ML-r2SCAN predicts that BCu3Al2 (space group P6/mmm) has a total solar absorptance of an opaque surface of 37.4 %.

ML-r2SCAN gives orthorhombic Hf₂Ti₆Ge₁₀Ir₁₇Au₂ (space group Immm, orthorhombic) an abs. cross section per particle volume (small sphere in water, 700–1350 nm) of 3.72 μm²/μm³.